| Formula | Symmetry | Case | Functional | Remark | Charge-state transition level (+/0) referenced to the VBM [eV] |
|---|---|---|---|---|---|
| tetragonal Cu2CaO4 | I4_1/a | F replacing O | ML-HSE06 | further charges may be stable | 1.24 |